Surrogate-model predictions

We ran ML-r2SCAN+rVV10 on a CaPtF6(11-20)/AgGaTe2(101) stack and found that its interfacial work of separation is 0.64 J/m^2.
When Fm-3m Au(110) on Ia-3d Y3Al5O12(100) is calculated with ML-r2SCAN+rVV10 (remark: this method failed a lab check: work of separation), the interfacial work of separation is 1.08 J/m^2.
We ran ML-r2SCAN+rVV10 on the Pb(001)–corundum-type Al2O3(01−12) interface (remark: this method failed a lab check: a work of adhesion's change between two substrates) and found that its interfacial work of separation is 0.45 J/m^2.
When a MoN(11-20)/TiAl(101) stack is calculated with ML-r2SCAN+rVV10, the interfacial work of separation is 4.84 J/m^2.